Estimated by a model fitted to DFT

GeO2 (P42/mnm), vacancy-mediated Cd diffusion, rutile, on Ge's site, paired with a vacancy of Ge, charge -6 | estimated HSE06 | migration barrier: 2.43 eV
CoSi2 (Fm-3m), Ti migration by the vacancy mechanism, fluorite-type, on Si's site, paired with a vacancy of Si | estimated r2SCAN | migration barrier: 2.04 eV
NiSi2 (Fm-3m), Sc_Si-V_Si pair, fluorite-type | ML-estimated r2SCAN | rate-limiting migration barrier: 1.93 eV
rhombohedral LiTaO3, interstitially diffusing Ru [+2] | ML-predicted r2SCAN | migration barrier: 2.52 eV
HfO2 (P21/c), diffusing W interstitials with charge +3, monoclinic | ML-estimated HSE06 | migration enthalpy: 2.93 eV
4H-SiC, interstitial Co atoms [+3] | estimated HSE06 | rate-limiting migration barrier: 3.42 eV
ZrO2 (P21/c), Cr interstitial in the +6 charge state, monoclinic | surrogate r2SCAN | long-range migration barrier: 2.15 eV
BeO (P63mc), vacancy-mediated Sc_Be (V_Be partner) in the -1 charge state, wurtzite | ML-HSE06 | activation energy for migration: 2.77 eV
zircon, ZrSiO4, interstitial Ag atoms in charge state +2 | ML-predicted r2SCAN | activation energy for migration: 0.24 eV
W (Im-3m), Br_W-V_W pair, bcc | ML-r2SCAN | migration enthalpy: 1.95 eV
GaP (F-43m), Ru(i)^+4, zinc-blende | ML-r2SCAN | migration energy: 1.78 eV
TaN (P-6m2), Li(Ta) diffusing via V(Ta), WC-type | ML-estimated r2SCAN | rate-limiting migration barrier: 2.8 eV
CaF2, N_F bound to a nearest-neighbour F vacancy, q = +1, fluorite-type | estimated HSE06 | long-range migration barrier: 1.24 eV
zinc-blende ZnS, interstitial Si atom, q = +4 | estimated r2SCAN | rate-limiting migration barrier: 2.08 eV
HfZrO4, mobile interstitial Cu carrying total charge +2, ordered ferroelectric | ML-predicted HSE06 | migration barrier: 1.76 eV
SiGe, ordered as zinc blende (the real alloy is random), Al(i), q = +3 | estimated r2SCAN | hopping barrier for long-range diffusion: 0.92 eV
Sc2O3 (Ia-3), +2 state of mobile interstitial Zr, bixbyite | ML-r2SCAN | migration energy: 2.19 eV
YOF, Au atom at an interstitial site, q = +1, rhombohedral | ML-predicted r2SCAN | migration energy: 1.39 eV
Ge (Fd-3m), +2 state of mobile interstitial Mn, diamond-cubic | estimated r2SCAN | energy barrier for diffusion (excluding formation): 0.48 eV
diamond, Hf_C bound to a nearest-neighbour C vacancy, q = -2 | surrogate HSE06 | long-range migration barrier: 8.93 eV
NiSi (Pnma), Si-site W with an adjacent Si vacancy, orthorhombic | ML-estimated r2SCAN | migration barrier: 1.82 eV
ZnO (P63mc), Bi in interstitial configuration [+1], wurtzite | surrogate r2SCAN | rate-limiting migration barrier: 0.91 eV
TiC (Fm-3m), In migration by the vacancy mechanism, rock-salt, on C's site, paired with a vacancy of C | surrogate r2SCAN | energy barrier for diffusion (excluding formation): 5.25 eV
α-Al2O3, +3 state of W_int | surrogate r2SCAN | migration energy: 3.38 eV